Neural-network predictions for possibly hypothetical materials (not simulated directly)

Within ML-r2SCAN+rVV10 with HSE06 band edges, P63/mmc Ti2InN(10-10) on F-43m BeSe(100) (remark: this method failed a lab check) is found to have an Ec − EF at the interface of 1.48 eV.
SrFeBAs2O8(OH)2 (C2/c) was studied in ML-r2SCAN+U and HSE06, where its optical dielectric constant equals 3.11.
Within ML-PBE0, NaScGe2O6 (R3) (remark: without LO-TO splitting) is found to have an ω_max(Γ) of 774 cm⁻¹.
Paired S-on-Se and Se-on-S antisites in cubic Zr3SeS3 (#214) (charge: 0) was studied in ML-r²SCAN, where its formation energy of a close antisite pair equals 0.22 eV.
trigonal TiSe2 (0001) grown on MAX-phase Ti2AlN (0001) was studied in ML-r2SCAN+rVV10 (remark: this method failed a lab check), where its ideal work of separation equals 2.61 J/m².
Hf3Si2 on GaAs(001) was studied in ML-r²SCAN, where its interfacial energy γ equals 0.52 J/m².
Antisite O on the H sublattice in tetragonal NdOH (#129) was studied in ML-DD-RSH-CAM (remark: further charges may be stable; 4f levels left out), where its charge-state transition level (+1/0) referenced to the VBM equals 2.48 eV.
tetragonal CoSn2 (101)/cubic TiCoSb (110) was studied in ML-r2SCAN+rVV10 with HSE06 band edges (remark: this method failed a lab check), where its Ec − EF at the interface equals 0.58 eV.
Within ML-r2SCAN+rVV10, rhombohedral HgAmTe2 (#166) is found to have a shear modulus of elasticity of 11.4 GPa.
Within ML-r2SCAN+rVV10 with HSE06 band edges, a trigonal CaI2 (0001)/tetragonal Ba4As2O (001) heterostructure, lattice match 2 is found to have a ΔEv (CaI2 relative to Ba4As2O) of -3.35 eV.
Within ML-r2SCAN and r2SCAN+rVV10, orthorhombic BaSrMgSbP (#36) is found to have an optical dielectric constant of 7.98.
Within ML-r2SCAN with HSE06 band edges, a S monovacancy in orthorhombic TlAgCd2S4 (#31) (remark: further charges may be stable) is found to have a charge-state transition level (+1/0) referenced to the VBM of 0.71 eV.
Within ML-r2SCAN+rVV10, amorphous Sb21Se79 (remark: a learned potential made the glass) is found to have a ΔEf of -0.03 eV/atom.
tetragonal Y2BiO2 (001)/rock-salt CdO (100) was studied in ML-r2SCAN+rVV10 with HSE06 band edges (remark: this method failed a lab check), where its Ec − EF at the interface equals -1.07 eV.
Within ML-r²SCAN, orthorhombic Ba2ErCu3O7 (#47) is found to have a K0 of 129 GPa.
Sb(0001) on ZrO2(210) (polar orthorhombic hafnia structure) was studied in ML-r2SCAN+rVV10 (remark: this method failed a lab check), where its ideal work of separation equals 0.47 J/m².
rhombohedral RbHoSe2 (0001) grown on orthorhombic Sr2Ta2O7 (010) was studied in ML-r2SCAN+rVV10 (remark: this method failed a lab check), where its ideal work of separation equals 0.43 J/m².
The (010) surface of Sr3InAs3 (Cmce) was studied in ML-r²SCAN, where its ionization potential equals 3.28 eV.
The (0001) surface of La3Al2Cu2B6W9 (R-3m) was studied in ML-r²SCAN, where its specific surface energy equals 1.27 J/m².
Within ML-r²SCAN, tetragonal Nb3Pt2 (#127) is found to have a K0 of 232 GPa.
Within ML-r2SCAN+U, the (011) surface of CuTiO3 (P21/c) (from the bulk band edges) is found to have an ionization potential of 6.57 eV.
ZnSe/In0.1875Al0.375Ga0.4375P on GaAs(001) was studied in ML-HSE06+SOC (remark: this method failed a lab check), where its ΔEc (In0.1875Al0.375Ga0.4375P relative to ZnSe) equals 0.02 eV.
The (010) surface of Bi2Te3 (P-1) (from the bulk band edges) was studied in ML-r2SCAN+rVV10, where its ionization potential equals 5.07 eV.
Within ML-r2SCAN+rVV10, SbAl (R3m) is found to have an estimated E_gap of 1.38 eV.
Within ML-HSE06, triclinic AlGeSe3S (#1) is found to have an optical dielectric constant of 6.09.
Within ML-r²SCAN, CuLi4Al2 (P21/m) is found to have a ħω_p of 5.20 eV.
Ru (0001) bonded to LiGaO2 (010) was studied in ML-r2SCAN+rVV10 (remark: this method failed a lab check), where its ideal work of separation equals 1.71 J/m².
Within ML-r²SCAN, rhombohedral Rb2LaSbS4 (#166) is found to have a K0 of 39.8 GPa.
Within ML-r2SCAN+rVV10 with HSE06 band edges, the graphite–1L GaSe interface (remark: this method failed a lab check) is found to have an Ec − EF at the interface of 1.20 eV.
Ba and Te on each other's sites in Ba2TeO5 (Pnma) (charge: 0) was studied in ML-r²SCAN, where its formation energy of a close antisite pair equals 6.72 eV.
Within ML-r2SCAN with hybrid band edges, an a-Be0.5Zr0.5O0.91N0.39/1L WSe2 stack (remark: a learned potential made the glass; this method failed a lab check) is found to have a ΔEc (Be0.5Zr0.5O0.91N0.39 relative to WSe2) of 1.36 eV.
Within ML-r2SCAN+rVV10 with HSE06 band edges, a tetragonal BaAu2O4 (110)/cubic YN (100) heterostructure is found to have a ΔEv (BaAu2O4 relative to YN) of -1.41 eV.